Machine-learning estimates, not calculations

| compound | method | remark | ideal work of separation (W_sep) [J/m2] |
|---|---|---|---|
| I4/mcm SrS2(100)/R-3m Sb2Te2Se(0001) stack | ML-r2SCAN+rVV10 | - | 0.4 |
| Pnnm RuSb2(010)/Pbcn AlTaO4(010) stack | ML-r2SCAN+rVV10 | - | 0.4 |
| Cmcm BaPd(010) on P42/mnm MoO2(100) | ML-r2SCAN+rVV10 | - | 1.51 |
| P4/nmm InBi(001) on P4/mbm KAlF4(001) | ML-r2SCAN+rVV10 | this method failed a lab check: work of separation | 0.22 |
| P4/mmm SrNb4O6(001)/Fm-3m TbAs(100) stack | ML-r2SCAN+rVV10 | - | 1.68 |
| P3121 GeO2(10-11) on Fmmm Cs2P3(001) | ML-r2SCAN+rVV10 | - | 0.65 |
| P-3m1 ZrTe2(0001)/F-43m SiGe(110) stack | ML-r2SCAN+rVV10 | this method failed a lab check: work of separation | 0.39 |
| P6/mmm LaZn5(0001) on P6/mmm NdGa2(0001) | ML-r2SCAN+rVV10 | - | 2.54 |